Ni6In3Ga2 [P-1] / ML-r2SCAN / K0: 132 GPa
MgNi4P2 [P4_2/mnm] / ML-r2SCAN / K0: 178 GPa
ZrMnFeP2 [I-4m2] / ML-r2SCAN / K0: 195 GPa
NiSn4Te5 [R-3m] / ML-r²SCAN+rVV10 / K0: 51.3 GPa
ScTa4B6 [P-1] / ML-r2SCAN / K0: 266 GPa
PdSi17O36 [P2_12_12_1] / ML-r²SCAN+U / K0: 38.5 GPa
VSe2Br2 [P-1] / ML-r²SCAN+rVV10 / K0: 22.9 GPa
CaRhCu [I4mm] / ML-r2SCAN / K0: 83 GPa